{"formula": "monolayer MoSSe (S side down) on HfTe2", "xc": "ML-r2SCAN+rVV10 with HSE06 band edges", "remark": "this method failed a lab check", "n-SBH [eV]": 0.50}